compound, method, remark, interfacial work of separation [J m-2]
Pb(001) on CaTiO3(001) (orthorhombic perovskite structure), ML-r2SCAN+rVV10, this method failed a lab check, 0.4
nickel (001)/calcium zirconate (001), ML-r2SCAN+rVV10, this method failed a lab check, 1.7
platinum (001)/MoSi-terminated trimolybdenum silicide (001), ML-r2SCAN+rVV10, this method failed a lab check, 5.0
scandium trialuminide (111)/niobium nitride (110), ML-r2SCAN+rVV10, this method failed a lab check, 3.0
ruthenium (0001)/tungsten disilicide (001), ML-r2SCAN+rVV10, this method failed a lab check, 4.9
thallium (0001)/potassium chloride (001), ML-r2SCAN+rVV10, this method failed a lab check, 0.2
Re(0001) on TiB(101) (FeB structure), ML-r2SCAN+rVV10, this method failed a lab check, 4.8
CuZn (110)/lanthanum oxide (0001), ML-r2SCAN+rVV10, this method failed a lab check, 0.8
palladium (001)/tantalum disilicide (0001), ML-r2SCAN+rVV10, this method failed a lab check, 5.0
antimony (0001)/lanthanum aluminate (10−14), ML-r2SCAN+rVV10, this method failed a lab check, 0.4
rhenium (0001)/strontium molybdate (001), ML-r2SCAN+rVV10, this method failed a lab check, 1.1
Be(0001) on LiGaO2(100) (β-NaFeO2 structure), ML-r2SCAN+rVV10, this method failed a lab check, 1.9
palladium (111)/lanthanum hexaboride (111), ML-r2SCAN+rVV10, this method failed a lab check, 3.0
gold (111)/Al-terminated vanadium aluminum carbide (0001), ML-r2SCAN+rVV10, this method failed a lab check, 3.1
CuAu (101)/Mo-terminated molybdenum monocarbide (0001), ML-r2SCAN+rVV10, this method failed a lab check, 3.7
hafnium (0001)/hafnium nitride (001), ML-r2SCAN+rVV10, this method failed a lab check, 3.2
platinum (001)/copper aluminum oxide (01−12), ML-r2SCAN+rVV10, this method failed a lab check, 1.5
copper (001)/Ti-terminated Ti2GaC (0001), ML-r2SCAN+rVV10, this method failed a lab check, 4.3
Sn(100) on V-ended VB2(0001) (aluminium diboride structure), ML-r2SCAN+rVV10, this method failed a lab check, 3.5
CuAu(101) on BaO-ended BaSnO3(001) (cubic perovskite structure), ML-r2SCAN+rVV10, this method failed a lab check, 0.7
CuPd(110) on Bi2O3(−101) (bismite structure), ML-r2SCAN+rVV10, this method failed a lab check, 1.1
silver (111)/hafnium carbide (110), ML-r2SCAN+rVV10, this method failed a lab check, 2.6
AgMg (110)/hafnium nitride (110), ML-r2SCAN+rVV10, this method failed a lab check, 2.5
CuZn (110)/molybdenum monoboride (110), ML-r2SCAN+rVV10, this method failed a lab check, 3.1
Sn(100) on GeO2(0001) (quartz structure), ML-r2SCAN+rVV10, this method failed a lab check, 0.3
potassium (110)/strontium oxide (001), ML-r2SCAN+rVV10, this method failed a lab check, 0.2
osmium (0001)/ruthenium diboride (110), ML-r2SCAN+rVV10, this method failed a lab check, 4.8
palladium (111)/nickel monosilicide (210), ML-r2SCAN+rVV10, this method failed a lab check, 4.0
Cu3Au (111)/Hf-terminated strontium hafnate (010), ML-r2SCAN+rVV10, this method failed a lab check, 1.1
Cu(001) on CeO2(110) (fluorite structure), ML-r2SCAN+rVV10, this method failed a lab check, 1.4
Cu3Au (111)/lanthanum scandate (100), ML-r2SCAN+rVV10, this method failed a lab check, 1.1
platinum (111)/sodium tantalate (010), ML-r2SCAN+rVV10, this method failed a lab check, 0.7